Predictions of a model fitted to DFT

| Crystal | Space group | Case | Method | Remark | Result |
|---|---|---|---|---|---|
| Ba3Pd2S | Pmmn | (111) surface | ML-r2SCAN meta-GGA | - | Cl adsorption energy (r2SCAN) -2.8 eV |
| Al3GaP4 | P-43m | interstitial Al, in the growth that favours it most | ML-r2SCAN with HSE06 band edges | further charges may be stable | energy of defect formation with the Fermi level at the gap centre 3.3 eV |
| Ta5VC6 | C2/m, No. 12 | - | ML-r2SCAN+rVV10 | - | modulus of elasticity in shear 235 GPa |
| Ga6SnS10 | C2, No. 5 | - | ML-r2SCAN meta-GGA | - | high-frequency dielectric constant ε∞ (r2SCAN) 5.9 |
| Sc7Al5Rh3 | C2, No. 5 | - | ML-r2SCAN meta-GGA | - | estimated bandgap energy 0.0 eV |
| GaAl23TiSi5O48 | Pm | - | ML-r2SCAN meta-GGA | - | estimated bandgap energy 3.3 eV |
| TlCeAgS3 | Cmcm, No. 63 | - | ML-r2SCAN and r2SCAN+rVV10 | - | εs 24 |
| Ge(111)/CrSi interface | - | - | ML-r2SCAN meta-GGA | - | areal energy density of the interface 1.5 J/m² |
| W(110) on SrVO3(110) (cubic perovskite structure) | - | - | ML-r2SCAN+rVV10 | this method failed a lab check | ideal work of separation 2.3 J/m² |
| Sc3Zr5 | Cmmm, No. 65 | - | ML-r2SCAN meta-GGA | - | resistivity ρ at 300 K 87 micro-ohm cm |
| Fr2LiFeF6 | Fm-3m, No. 225 | - | ML-r2SCAN, quasi-harmonic to first order | - | r²SCAN orientation-averaged coefficient of linear thermal expansion at 300 K 33 ppm/°C |
| Mg3Fe/ZrO2 gate stack | - | - | ML-r2SCAN meta-GGA | a learned potential made the glass; this method failed a lab check | Φm,eff 3.5 eV |